# Properties predicted by machine learning for materials that may not exist

formula  functional  mass density ρ<sub>m</sub> [g cm⁻³]
amorphous As32In19S49  an ML model of a learned potential  3.89
amorphous Sb55Al45 oxynitride with 13% N  an ML model of a learned potential  4.36
amorphous Al43La22Sc21Si14 oxide  an ML model of a learned potential  3.96
amorphous SiSbTeSe (atomic ratio Si:Sb:Te:Se = 38:8:20:34)  an ML model of a learned potential  3.76
amorphous La–Si–Ta–O–N (15.5 at.% La, 10.6 at.% Si, 9.2 at.% Ta, 59.6 at.% O and 5.2 at.% N)  an ML model of a learned potential  5.82
amorphous Al61Si39 oxynitride with 10% N  an ML model of a learned potential  2.70
amorphous Sc<sub>14.1</sub>Y<sub>12.9</sub>Si<sub>8.2</sub>Sr<sub>3.9</sub>O<sub>60.9</sub>  an ML model of a learned potential  4.13
amorphous GaAsSbSe (atomic ratio Ga:As:Sb:Se = 3:19:14:64)  an ML model of a learned potential  4.66
amorphous Mg–Si–O–N (26.1 at.% Mg, 18.9 at.% Si, 37.4 at.% O and 17.6 at.% N)  an ML model of a learned potential  2.83
amorphous GeSiAs (atomic ratio Ge:Si:As = 64:23:13)  an ML model of a learned potential  4.57
amorphous As16Si11Ga19S54  an ML model of a learned potential  2.89
amorphous La<sub>22.6</sub>Si<sub>12</sub>Al<sub>3</sub>O<sub>62.4</sub>  an ML model of a learned potential  5.02
amorphous AsTeSe (atomic ratio As:Te:Se = 23:18:59)  an ML model of a learned potential  4.56
amorphous Ge<sub>27</sub>Y<sub>7.6</sub>O<sub>65.4</sub>  an ML model of a learned potential  3.85
amorphous Ge38Si4Te38Se20  an ML model of a learned potential  4.90
amorphous GaSbTeSe (atomic ratio Ga:Sb:Te:Se = 34:26:18:22)  an ML model of a learned potential  5.26